A machine-learned model estimated all of the following values to approximate the stated functional; they are not calculations or measurements. Some random noise has been added.

Estimated complex binding energy (positive = bound) for neutral pair from neutral constituents for an interstitial Zn atom paired with La at the Mg position (Zn_i–La_Mg) in rock-salt magnesia (ML-predicted HSE06): about 1.76 eV.
If you need the binding energy (positive if they attract) (between neutral defects) for the Sn-vacancy pair (SnIn–VP) in zinc-blende InP, ML-predicted HSE06 gives 0.98 eV.
In this work, the pair binding energy for neutral defects (isolated defects minus complex) for S on O's site next to S on O's site in rutile TiO2 (P42/mnm) at the ML-predicted HSE06 level is about 0.40 eV.
For the S(i)–Cl(O) center in corundum (Al2O3), ML-predicted HSE06 gives the binding energy (positive if they attract) (between neutral defects) as 3.9 eV.
In ML-predicted HSE06, the pairing energy for neutral pair from neutral constituents (> 0 is attractive) associated with boron on the aluminum site paired with an interstitial niobium atom in zinc blende AlAs is 1.3 eV.
In the case of the complex formed by an Au interstitial and a substitutional Bi impurity at the O site (Au_i–Bi_O) in corundum (aluminum(III) oxide), the Eb (energy released on pairing) for neutral defects from ML-predicted HSE06 is 1.53 eV.
In ML-predicted HSE06, the pairing energy (neutral defects, isolated defects minus complex) associated with a defect pair of a Pt substitutional on Si and an O substitutional on C (Pt_{Si}–O_{C}) in 3C-SiC is 3.0 eV.
In this work, the binding energy (drop in energy from two distant neutral defects to one neutral pair) for the silicon-on-W substitution directly beside an adsorbed copper atom in monolayer WSe2 at the ML-predicted HSE06 level is about 2.6 eV.
ML-predicted HSE06 puts the complex binding energy (energy released on pairing) for neutral pair from neutral constituents for the Ti_i–Zn_Ti complex in rutile TiO2 at about 4.99 eV.
Estimated E_bind (isolated defects minus complex) for neutral pair from neutral constituents for the Mn-Sn pair (Mn_Zn–Sn_Zn) in SeZn (ML-predicted HSE06): 1.14 eV.
For the association energy for neutral pair from neutral constituents (energy cost of separating the pair) of a carbon dopant on an oxygen site neighboring a bromine dopant on an oxygen site (C_O–Br_O) in rock-salt MgO, ML-predicted HSE06 yields 4.2 eV.
Density functional theory with ML-predicted HSE06 puts the binding energy of the complex (energy released on pairing) for neutral pair from neutral constituents for V<sub>In</sub>-P<sub>O</sub> in cubic indium oxide at 6.3 eV.
ML-predicted HSE06 | the Ta-Br pair (Ta$_{i}$–Br$_{S}$) in 2H-molybdenum(IV) sulfide (P6$_3$/mmc) | E$_{bind}$ (neutral pair from neutral constituents, isolated defects minus complex) | -0.2 eV
Within ML-predicted HSE06, the binding energy of the complex (energy cost of separating the pair) for neutral pair from neutral constituents for C on O's site next to Sb on O's site in bixbyite In2O3 (Ia-3) comes to about 1.04 eV.
Our ML-predicted HSE06 estimate of the association energy (> 0 is attractive) for neutral pair from neutral constituents for a substitutional vanadium impurity at the Al site neighboring the S interstitial in corundum (Al2O3) is 4.99 eV.
According to ML-predicted HSE06, the binding energy Eb for neutral defects (positive means attraction) for a complex of the Pt interstitial and a vanadium-on-B substitution in cubic boron arsenide (F-43m, #216) equals 3.4 eV.
Within the ML-predicted HSE06 approximation, the Eb (energy cost of separating the pair) for neutral defects for P on C's site next to Te on C's site in 3C-SiC (F-43m) takes the value 0.88 eV.
When Y on C's site next to interstitial H in C (Fd-3m) is treated with ML-predicted HSE06, the complex binding energy for neutral defects (> 0 is attractive) is 5.1 eV.
